Rough figures, taken from calculations and perturbed at random

Q: What does approximate HSE06 give for the La-on-Hf substitution paired with the Y-on-Hf substitution at nearest-neighbour distance in monoclinic HfO2 (P21/c) (remark: the host may rearrange around La_Hf–Y_Hf(0))?
A: The distance of the 0/-2 level below the conduction band is 4.16 eV.

Q: What does approximate HSE06 give for Ca in place of one Al atom next to Ga substituting for Al in α-Al2O3?
A: The charge transition level (0/-1) below the conduction band minimum is 6.49 eV.